Approximate values from a learned model for possibly hypothetical materials (not calculations).

[ML-HSE06] (010) AlSiCN surface in Pca2_1, from the bulk band edges: ionization energy = 5.62 eV
[ML-r²SCAN] (001) MnHf2TaN5 surface in Cm, from the bulk band edges: ionization energy = 4.24 eV
[ML-HSE06] (010) Sr2Sn(S4)(TeH)6·6H2O surface in P-1, from the bulk band edges: ionization energy = 5.18 eV
[ML-r²SCAN] (001) InNbO4 surface in C2/m, from the bulk band edges: ionization energy = 7.10 eV
[ML-r2SCAN+rVV10] (112) ordered Mg0.6Cd0.4S surface in I-4m2, from the bulk band edges: ionization energy = 6.45 eV
[ML-r2SCAN+rVV10] (0001) SnSe2 surface in P-3m1, from the bulk band edges: ionization energy = 6.30 eV
[ML-HSE06] Bi2MgO4 in C2/m, (001) surface, from the bulk band edges: ionization energy = 6.08 eV
[ML-r2SCAN+rVV10] (001) La2P3 surface in P2_1/c, from the bulk band edges: ionization energy = 3.56 eV
[ML-r2SCAN+rVV10] (001) MgGa2Si2CO10 surface in P4/nmm, from the bulk band edges: ionization energy = 7.62 eV
[ML-HSE06] (11-1) GdAg2O4 surface in C2/c, from the bulk band edges: ionization energy = 6.40 eV
[ML-HSE06] Mg2Bi2O5 in P-3m1, (01-11) surface, from the bulk band edges: ionization energy = 5.47 eV
[ML-r²SCAN] (031) Na3Ca2AsO6 surface in Fddd, from the bulk band edges: ionization energy = 4.62 eV
[ML-HSE06] (001) YZn2MoO6 surface in I4_1/acd, from the bulk band edges: ionization energy = 5.66 eV
[ML-r2SCAN+rVV10] (101) TlCdH3 surface in Pnma, from the bulk band edges: ionization energy = 4.91 eV
[ML-r2SCAN+rVV10] (001) Ra3Sb4O surface in P2_1/c, from the bulk band edges: ionization energy = 2.88 eV
[ML-r2SCAN+rVV10] (101) BaCdSbH surface in P4/nmm, from the bulk band edges: ionization energy = 3.57 eV